Read every value below as a machine-learned estimate of what the stated method would give, not as a calculation or measurement. Some random noise has been added.

Here the bulk-to-interface transfer energy (dopant energy at the best interface site minus that in the semiconductor) for the Cl_i defect at an interface site in the Yb/Si(001) stack (remark: an idealized interface) is given by estimated r2SCAN as -7.0 eV.
For the Se_Si substitutional defect in the interfacial region of TiPt8/Si(110) (remark: an idealized interface), estimated r2SCAN gives the segregation energy per atom (most stable interface position minus a position inside the semiconductor) as -2.5 eV.
As for the dopant-decorated vacancy S2V in Si after capturing a single Ta interstitial, the interstitial binding energy (relative to the existing neutral cluster and a distant neutral interstitial, positive if bound) with estimated HSE06 comes out at 2.4 eV.
The table lists the estimated r2SCAN interface segregation energy for a single B interstitial where Ir2Si (Co2Si type) meets SiGe(001) (remark: an idealized interface) as about -2.66 eV.
We report the estimated r2SCAN work of separation for CuAu(101) deposited over 0.60 ML of N on TiSi2(111) (C54 structure) (remark: not checked against measurements) as about 1.56 J/m2.
Method: estimated r2SCAN; property: segregation energy (dopant energy at the best interface site minus that inside the semiconductor); structure: substitutional P on the Si site at the junction of TiPt8 (relaxed from COD 1522696) and Si(110) (remark: an idealized interface); value: -0.59 eV.
In the estimated HSE06 description of the defect in silicon made by adding an interstitial Co atom to the SnV cluster (remark: all defects neutral), the interstitial trapping energy is about 3.0 eV.
For the pairing energy (isolated neutral defects minus neutral pair, positive if bound) for SiGe (F-43m) containing P at a site normally held by Si and a single Co atom replacing Si as nearest neighbours, the estimated HSE06 value is about 1.7 eV.
The estimated r2SCAN functional places the relaxed work of separation for La(001) in contact with La2O3(0001) (A-type sesquioxide structure) across an interface containing a sheet density of 1.3e15 O atoms per cm² (remark: not checked against measurements) at 1.0 J/m2.
Estimated HSE06 puts the binding energy (drop in energy from two distant neutral defects to one neutral pair) for Sb occupying one N site directly beside an extra Pd atom between lattice sites in BN (P63/mmc) at about 1.45 eV.
System: AlAs (F-43m) containing Ta on the Al sublattice and the Mg_Al substitutional defect as nearest neighbours; functional: estimated HSE06; binding energy (neutral pair relative to its separate neutral parts, positive if bound): about 2.6 eV.
Within the estimated r2SCAN approximation, the best-site segregation energy for the Mg-on-Si substitution at the interface between LaSi2 and SiGe(001) (remark: an idealized interface) takes the value -1.9 eV.
Property: relaxed film-substrate work of separation; system: C-ended WC(0001) (tungsten carbide structure) covered first with 5.7e14 H atoms per square centimetre and then with Pd(001) (remark: not checked against measurements); estimated r2SCAN value: 3.30 J/m².
The estimated HSE06 pair binding energy (neutral charge states, negative if unbound) for an adsorbed Mo atom as a nearest neighbour of the O_S substitutional defect in monolayer WS2 is 0.8 eV.
For the association energy (energy released on pairing, with all species neutral) of the nearest-neighbour configuration of the Zn interstitial and the Ca_In substitutional defect in bixbyite In2O3, estimated HSE06 yields 3.2 eV.
The estimated HSE06 binding energy for interstitial Li paired with substitutional Cd on the Ga site at nearest-neighbour distance in InGaAs2 (P-4m2) (remark: all defects neutral) is 1.05 eV.
Here the neutral-pair binding energy (positive when the pair is more stable than its separate neutral parts) for bulk hexagonal BN with Ge on the B sublattice sitting right next to a single Be atom replacing B is given by estimated HSE06 as 4.9 eV.
